Estimates for ideal, clean interfaces

We ran ML-estimated r²SCAN+rVV10 on the P6_3/mmc Pt2B(0001)/I4_1/amd YPO4(110) interface (remark: this method failed a lab check: work of separation) and found that its work of separation W_sep is 0.97 J/m^2.
We ran ML-estimated r²SCAN+rVV10 on the Fm-3m Li2Se(111)/R3m InSe(0001) interface and found that its work of separation W_sep is 0.34 J/m^2.
When P-3c1 Mg4Nb2O9(0001) on Fm-3m PrN(100) is calculated with ML-estimated r²SCAN+rVV10, the work of separation W_sep is 1.23 J/m^2.
When the Cmcm CrB(111)/Fm-3m KBr(100) interface is calculated with ML-estimated r²SCAN+rVV10 (remark: this method failed a lab check: work of separation), the work of separation W_sep is 0.44 J/m^2.
When the Cmcm ZrGe2(010)/Fm-3m ZrB12(111) interface is calculated with ML-estimated r²SCAN+rVV10, the work of separation W_sep is 4.14 J/m^2.
We ran ML-estimated r²SCAN+rVV10 on a Sr(001)/TiAl-terminated Ti3AlC(001) stack (remark: this method has passed no lab check, and failed one on pairs that react) and found that its work of separation W_sep is 1.32 J/m^2.
When the R-3m BaGeF6(11-20)/I-42d SiO2(101) interface is calculated with ML-estimated r²SCAN+rVV10, the work of separation W_sep is 0.99 J/m^2.
When Im-3m Li(110) on Pnma Ca3SiO(001) is calculated with ML-estimated r²SCAN+rVV10 (remark: this method failed a lab check: work of separation), the work of separation W_sep is 0.81 J/m^2.
We ran ML-estimated r²SCAN+rVV10 on the P6_3/mmc Ti3AlC2(0001)/Pm-3m ScRh3(111) interface and found that its work of separation W_sep is 4.67 J/m^2.
When the P6_3/mmc Tc(0001)/Pm-3n Nb3Au(110) interface is calculated with ML-estimated r²SCAN+rVV10, the work of separation W_sep is 4.91 J/m^2.
We ran ML-estimated r²SCAN+rVV10 on the I4/mcm CuAl2(101)/Pnnm OsP2(001) interface (remark: this method failed a lab check: work of separation) and found that its work of separation W_sep is 2.66 J/m^2.
We ran ML-estimated r²SCAN+rVV10 on the I4/mcm Hf2Ge(112)/P-3m1 CaI2(0001) interface (remark: this method failed a lab check: work of separation) and found that its work of separation W_sep is 0.32 J/m^2.
When the C2/m CuAl(10-1)/P6_3/mmc BaAgSb(10-12) interface is calculated with ML-estimated r²SCAN+rVV10 (remark: this method failed a lab check: work of separation), the work of separation W_sep is 1.51 J/m^2.
When a Re(0001)/BiOCl(001) stack is calculated with ML-estimated r²SCAN+rVV10 (remark: this method failed a lab check: a work of adhesion's change between two substrates), the work of separation W_sep is 0.46 J/m^2.
When the I4/mmm Pt2Si(101)/Cmcm HfTe5(010) interface is calculated with ML-estimated r²SCAN+rVV10, the work of separation W_sep is 0.87 J/m^2.
When I4/mmm WSi2(101) on F-43m GaSb(110) is calculated with ML-estimated r²SCAN+rVV10 (remark: this method failed a lab check: work of separation), the work of separation W_sep is 1.4 J/m^2.